Estimated by a model fitted to DFT

We ran estimated r²SCAN+rVV10 on the HfO$_2$(001) (baddeleyite structure)–Pt$_3$Sn(111) interface (remark: this method failed a lab check: a work of adhesion's change between two substrates) and found that its W$_{sep}$ is 1.1 J m⁻².

When ScAl$_3$(100) [Pm$\bar{3}$m]/GdSb(100) [Fm$\bar{3}$m] is calculated with estimated r²SCAN+rVV10, the W$_{sep}$ is 1.5 J m⁻².

When FeSi(110) [P2$_1$3]/CdTe(110) [F$\bar{4}$3m] is calculated with estimated r²SCAN+rVV10, the W$_{sep}$ is 1.6 J m⁻².

We ran estimated r²SCAN+rVV10 on Fm-3m PtSn2(111) on P-3m1 MgI2(0001) (remark: this method failed a lab check: work of separation) and found that its W$_{sep}$ is 0.2 J m⁻².

When F-43m GaSb(110) on P42/mnm FeGa3(101) is calculated with estimated r²SCAN+rVV10, the W$_{sep}$ is 1.7 J m⁻².

We ran estimated r²SCAN+rVV10 on Ir$_2$P(110) [Fm$\bar{3}$m]/ZrPtGe(100) [Pnma] and found that its W$_{sep}$ is 4.3 J m⁻².

We ran estimated r²SCAN+rVV10 on Fm-3m Ir(110) on I-42m Cu2ZnGeS4(110) (remark: this method failed a lab check: work of separation) and found that its W$_{sep}$ is 2 J m⁻².

We ran estimated r²SCAN+rVV10 on LaAlO$_3$(0001) [R$\bar{3}$c]/SrSb$_2$O$_6$(11$\bar{2}$0) [P$\bar{3}$1m] and found that its W$_{sep}$ is 2.2 J m⁻².

We ran estimated r²SCAN+rVV10 on MgAu(111) [Pm$\bar{3}$m]/Ir$_2$P(111) [Fm$\bar{3}$m] and found that its W$_{sep}$ is 2.5 J m⁻².

When Nb$_2$GaC(0001) [P6$_3$/mmc]/TaN(100) [Fm$\bar{3}$m] is calculated with estimated r²SCAN+rVV10, the W$_{sep}$ is 3.6 J m⁻².

We ran estimated r²SCAN+rVV10 on YGe(010) [Cmcm]/CuAu(110) [P4/mmm] and found that its W$_{sep}$ is 2.5 J m⁻².

When the CaF$_2$(111) (fluorite type)–Y(0001) interface is calculated with estimated r²SCAN+rVV10 (remark: this method failed a lab check: a work of adhesion's change between two substrates), the W$_{sep}$ is 0.7 J m⁻².

We ran estimated r²SCAN+rVV10 on SrTl(111) [Pm$\bar{3}$m]/CsCuO(110) [Cmcm] (remark: this method failed a lab check: work of separation) and found that its W$_{sep}$ is 0.7 J m⁻².

When FeAl$_6$(100) [Cmcm]/BN(110) [F$\bar{4}$3m] is calculated with estimated r²SCAN+rVV10 (remark: this method failed a lab check: work of separation), the W$_{sep}$ is 1.5 J m⁻².

When the TaN-terminated Ta$_2$N(10$\bar{1}$1) (ε-Fe2N type)–Rh(001) interface is calculated with estimated r²SCAN+rVV10 (remark: this method has passed no lab check, and failed one on pairs that react), the W$_{sep}$ is 4.2 J m⁻².

When ThIr$_5$(11$\bar{2}$1) [P6/mmm]/Ga$_2$O$_3$(10$\bar{1}$1) [R$\bar{3}$c] is calculated with estimated r²SCAN+rVV10 (remark: this method failed a lab check: work of separation), the W$_{sep}$ is 2.5 J m⁻².

When a Rb2PtCl6(110)/Si(110) stack is calculated with estimated r²SCAN+rVV10, the W$_{sep}$ is 0.8 J m⁻².

We ran estimated r²SCAN+rVV10 on Al(110) [Fm$\bar{3}$m]/Si$_3$N$_4$(10$\bar{1}$0) [P6$_3$/m] (remark: this method failed a lab check: work of separation) and found that its W$_{sep}$ is 2.8 J m⁻².

We ran estimated r²SCAN+rVV10 on Tl(0001) on Sn-ended Ti2SnC(0001) (211 MAX structure) (remark: this method has passed no lab check, and failed one on pairs that react) and found that its W$_{sep}$ is 1.2 J m⁻².

When Hf$_3$Ge$_2$(110) [P4/mbm]/NbSe$_2$(0001) [P6$_3$/mmc] is calculated with estimated r²SCAN+rVV10, the W$_{sep}$ is 1.8 J m⁻².

We ran estimated r²SCAN+rVV10 on P63/mmc Ta2AlC(0001) on I4/mcm CuAl2(110) and found that its W$_{sep}$ is 4.1 J m⁻².

We ran estimated r²SCAN+rVV10 on YSe(100) [Fm$\bar{3}$m]/V$_3$B$_2$(100) [P4/mbm] and found that its W$_{sep}$ is 2.4 J m⁻².

We ran estimated r²SCAN+rVV10 on ScPt$_3$(111) [Pm$\bar{3}$m]/MoSi$_2$(101) [I4/mmm] and found that its W$_{sep}$ is 3.9 J m⁻².

When In(001) [I4/mmm]/ZrTe$_2$(0001) [P$\bar{3}$m1] is calculated with estimated r²SCAN+rVV10, the W$_{sep}$ is 0.5 J m⁻².

We ran estimated r²SCAN+rVV10 on MoO$_2$(10$\bar{1}$) [P2$_1$/c]/RbO(011) [Immm] (remark: this method failed a lab check: work of separation) and found that its W$_{sep}$ is 0.6 J m⁻².

When Nb$_4$AlC$_3$(0001) [P6$_3$/mmc]/Y$_6$WO$_{12}$(11$\bar{2}$0) [R$\bar{3}$] is calculated with estimated r²SCAN+rVV10 (remark: this method failed a lab check: work of separation), the W$_{sep}$ is 1.4 J m⁻².

When Co$_2$Si(001) [Pnma]/Ca$_4$Sb$_2$O(001) [I4/mmm] is calculated with estimated r²SCAN+rVV10 (remark: this method failed a lab check: work of separation), the W$_{sep}$ is 1.6 J m⁻².

When Cmcm HfGe2(001) on Fm-3m Xe(111) is calculated with estimated r²SCAN+rVV10 (remark: this method failed a lab check: work of separation), the W$_{sep}$ is 0.2 J m⁻².

We ran estimated r²SCAN+rVV10 on Fm-3m Pd(100) on F-43m AlP(110) (remark: this method failed a lab check: work of separation) and found that its W$_{sep}$ is 3.2 J m⁻².

When the NbB(010) (CrB type)–Na(110) interface is calculated with estimated r²SCAN+rVV10 (remark: this method has passed no lab check, and failed one on pairs that react), the W$_{sep}$ is 1.2 J m⁻².

When Ca(111) on LaScO3(010) (orthorhombic perovskite structure) is calculated with estimated r²SCAN+rVV10 (remark: this method failed a lab check: a work of adhesion's change between two substrates), the W$_{sep}$ is 1.8 J m⁻².

We ran estimated r²SCAN+rVV10 on TaN(10$\bar{1}$0) [P$\bar{6}$m2]/CrN(100) [Fm$\bar{3}$m] (remark: this method failed a lab check: work of separation) and found that its W$_{sep}$ is 3.9 J m⁻².